Machine-learning estimates, not calculations

Crystal  Theory  W<sub>sep</sub> [J/m2]
I4/mmm K2MgH4(001) on Pnma Sb2S3(101)  surrogate r²SCAN+rVV10  0.3